Output of a DFT surrogate for possibly hypothetical materials:

ML-r2SCAN run on CoPt/GaN(0001) metal-semiconductor junction finished: interfacial energy = 1.36 J/m^2
ML-r2SCAN run on Ni5Ga3/3C-SiC(001) metal-semiconductor junction finished: interfacial energy = 1.40 J/m^2
ML-r2SCAN run on PdCoO2/AlN(10-10) metal-semiconductor junction finished: interfacial energy = -1.80 J/m^2
ML-r2SCAN run on BaSi6/BeTe(110) metal-semiconductor junction finished: interfacial energy = -0.58 J/m^2